Compound & Space group & System & Method & Remark & Result \\
\hline
monoclinic HfAlBiS$_{5}$ & Pm & - & ML-r2SCAN+rVV10 & - & direction-averaged phonon thermal conductivity of the isotopically pure crystal at room temperature from the Boltzmann transport equation with r2SCAN 3.16 W m-1 K-1 \\
monoclinic Zn$_{3}$TeO$_{4}$F$_{4}$ & P2/m & neutral V$_{\mathrm{F}}$ center, in the fluorine-rich limit & ML-DFT-r2SCAN & - & ΔE$_{f}$ 3.76 eV \\
Mg3ZnSe4 & P-43m & Be on Mg's site & ML-DD-RSH-CAM & further charges may be stable & (+1/0) defect level above the top of the valence band 0.41 eV \\
amorphous As19Sb10Se71 & - & - & ML-r2SCAN+D3 & a learned potential made the glass & formation energy E$_{f}$ -0.02 eV per atom \\
rhombohedral Sc$_{4}$SeS$_{2}$ & R$\bar{3}$m & - & ML-DFT-r2SCAN & - & estimated E$_{gap}$ 0.00 eV \\
rhombohedral Sb(0001) on orthorhombic Cu$_{2}$CdGeS$_{4}$(010) & - & - & ML-r2SCAN+rVV10 with HSE06 band edges & this method failed a lab check & barrier height Φ$_{Bn}$ 0.48 eV \\
AlP/In0.0625Al0.9375As on GaAs0.6875Sb0.3125(001) & - & - & ML-HSE06+SOC & this method failed a lab check & CBO (In$_{0.0625}$Al$_{0.9375}$As − AlP) 0.46 eV \\
tetragonal GaHf (001) & P4/nmm & - & ML-BEEF-vdW, on RPBE's structures & - & O adsorption energy (BEEF-vdW) -1.22 eV \\
monoclinic TiGeTe$_{6}$ & C2/m & Ge–Ti antisite pair, charge: 0 & ML-r2SCAN+rVV10 & - & E$_{f}$ (close antisite pair) 1.02 eV \\
β-Ga$_{1.25}$Al$_{0.75}$O$_{3}$/β-Al$_{0.25}$In$_{0.25}$Ga$_{1.5}$O$_{3}$ heterostructure, (001) orientation, at the in-plane lattice constant of β-Al$_{1.5}$Ga$_{0.5}$O$_{3}$ & - & - & an ML model of a dielectric-dependent hybrid+SOC & this method failed a lab check & VBO (β-Al$_{0.75}$Ga$_{1.25}$O$_{3}$ − β-Al$_{0.25}$In$_{0.25}$Ga$_{1.5}$O$_{3}$) -0.15 eV \\
amorphous Se76Nb18Sn6 oxide & - & - & ML-r2SCAN with HSE06's shift & a learned potential made the glass; this method failed a lab check & estimated Tauc-plot optical bandgap 4.05 eV \\
film of β-DyH$_{2}$(111) on rhombohedral NiS(11$\bar{2}$0), coincidence cell 3 & - & - & ML-r2SCAN+rVV10 & this method failed a lab check & work of separation W$_{sep}$ 2.48 J/m2 \\
hexagonal GeCd$_{3}$ & P6$_{3}$/mmc & Cd–Ge antisite pair, charge: 0 & ML-DFT-r2SCAN & - & E$_{f}$ (close antisite pair) 0.15 eV \\
hexagonal Fr$_{12}$In$_{2}$Te$_{6}$S$_{3}$ & P$\bar{6}$2m & - & ML-r2SCAN+rVV10 & without LO-TO splitting & ω$_{max}$(Γ) 255 cm^-1 \\
tetragonal Ti$_{3}$Re$_{2}$Rh (001) & P4/mmm & - & ML-RPBE & - & C adsorption energy (RPBE) 0.45 eV \\
trigonal YTiSbO$_{6}$ & P312 & Zr$_{\mathrm{Y}}$ center & ML-DD-RSH-CAM & further charges may be stable & (+1/0) defect level above the top of the valence band 4.73 eV \\
monoclinic KBaBAs$_{2}$O$_{8}$ & Cc & - & ML-DFT-r2SCAN & - & static relative permittivity 8.0 \\
melt-quenched amorphous strontium magnesium silicon titanium oxide (Mg/(Sr+Mg+Si+Ti) = 0.3, Si/(Sr+Mg+Si+Ti) = 0.14, Ti/(Sr+Mg+Si+Ti) = 0.08) & - & - & ML-DFT-r2SCAN & a learned potential made the glass & formation energy E$_{f}$ -3.07 eV per atom \\
trigonal MgCd$_{2}$O$_{3}$ & P$\bar{3}$m1 & at a temperature of 300 K & ML-DFT-r2SCAN & - & isotopically pure lattice thermal conductivity 6.5 W m-1 K-1 \\
monoclinic La$_{2}$Si$_{2}$O$_{7}$(011)/cubic SrSe(100) junction & - & - & ML-r2SCAN+rVV10 with HSE06 band edges & - & VBO (La$_{2}$Si$_{2}$O$_{7}$ − SrSe) -2.25 eV \\
film of rhombohedral AgScO$_{2}$(0001) on tetragonal Ga$_{2}$Te$_{5}$(101) & - & - & ML-r2SCAN+rVV10 & this method failed a lab check & work of separation W$_{sep}$ 1.46 J/m2 \\
tetragonal RuAu$_{8}$ (100) & I4/mmm & - & ML-DFT-r2SCAN & - & γ$_{surf}$ 1.09 J/m2 \\
Al$_{0.9375}$Ga$_{0.0625}$As$_{0.25}$P$_{0.75}$/GaP heterostructure, (001) orientation, at the in-plane lattice constant of AlP & - & - & ML-HSE06+SOC & this method failed a lab check & CBO (GaP − Al$_{0.9375}$Ga$_{0.0625}$As$_{0.25}$P$_{0.75}$) 0.48 eV \\
triclinic Sr$_{10}$Mg$_{5}$W$_{4}$MoO$_{30}$ & P$\bar{1}$ & - & ML-DFT-r2SCAN & - & estimated E$_{gap}$ 2.81 eV \\